# Output of a DFT surrogate for materials that may not exist

crystal & symmetry & functional & static dielectric constant ε$_{0}$ \\
\hline
SrPdOF$_{4}$ & #57 & ML-HSE06 hybrid DFT & 7.6 \\
Ba$_{5}$CdO$_{6}$ & #12 & ML-r2SCAN meta-GGA & 55.7 \\
MnWP$_{4}$Te$_{12}$ & #15 & ML-r²SCAN+U and HSE06 & 18.3 \\
Zn$_{3}$IrAuSe$_{5}$ & #62 & ML-r2SCAN meta-GGA & 13.0 \\
BeY2SiN4 & P21/c & ML-r2SCAN meta-GGA & 21.2 \\
Li$_{4}$RhGeO$_{6}$ & #5 & ML-r2SCAN meta-GGA & 16.7 \\
CeZr$_{7}$O$_{16}$ & #12 & ML-r2SCAN meta-GGA & 25.0 \\
InMo(PO$_{4}$)$_{3}$ & #19 & ML-PBEsol+U & 8.8 \\
SrCoHfO6 & P312 & ML-PBEsol+U & 19.1 \\
Ba$_{5}$Nb$_{4}$O$_{15}$ & #165 & ML-r2SCAN meta-GGA & 54.3 \\
ordered BiSbTe$_{2.5}$Se$_{0.25}$S$_{0.25}$ & #2 & ML-r2SCAN meta-GGA & 106 \\
MgCoF4 & Cmmm & ML-r²SCAN+U and HSE06 & 5.50 \\
Sc$_{2}$Pb$_{3}$Se$_{4}$S$_{2}$ & #1 & ML-r²SCAN+rVV10 and HSE06 & 44.5 \\
NaCaBO$_{3}$ & #2 & ML-r2SCAN meta-GGA & 8.0 \\
BeZn$_{4}$GaCoO$_{8}$ & #14 & ML-HSE06 hybrid DFT & 9.9 \\
ZrTa2O7 & Pnma & ML-r²SCAN+rVV10 and HSE06 & 32.9 \\
zinc cyanamide & #122 & ML-r2SCAN meta-GGA & 6.8 \\
K$_{6}$Ra$_{4}$Co$_{4}$Sb$_{2}$O$_{17}$ & #44 & ML-r²SCAN+U and HSE06 & 13.6 \\
Er3LuNb4O12 & P-1 & ML-r2SCAN meta-GGA & 18.8 \\
Ba$_{2}$Sr$_{2}$BiSbTe & #19 & ML-r²SCANh & 16.5 \\
GaSbS3 & Pnma & ML-r2SCAN meta-GGA & 23.1 \\
Sm$_{4}$Si$_{2}$O$_{7}$Se$_{3}$ & #12 & ML-r²SCANh & 16.8 \\
Cu2ZnGeTeS3 & Cm & ML-r2SCAN meta-GGA & 12.2 \\
Fr$_{2}$GeSb$_{4}$Te$_{6}$PtS$_{3}$ & #161 & ML-r²SCAN and r²SCAN+rVV10 & 38.0 \\
Gd$_{4}$Al$_{4}$O$_{11}$ & #6 & ML-r2SCAN meta-GGA & 22.0 \\
CaMgO$_{3}$ & #1 & ML-r2SCAN meta-GGA & 10.2 \\
HgC4N2H4Br2 & C2/m & ML-r²SCAN and r²SCAN+rVV10 & 6.29 \\
Lu$_{3}$Ta$_{3}$Ti$_{3}$Pb$_{2}$O$_{22}$ & #14 & ML-r2SCAN meta-GGA & 43.9 \\
Hf2ZrTiO8 & I-42m & ML-HSE06 hybrid DFT & 43.8 \\
As2 F11 N1 Pb1 & Cc & ML-r2SCAN meta-GGA & 8.2 \\
NaCrP$_{2}$S$_{6}$ & #14 & ML-HSE06+D3 & 8.4 \\
AgFe2AlO5 & P-6m2 & ML-r2SCAN meta-GGA & 13.9 \\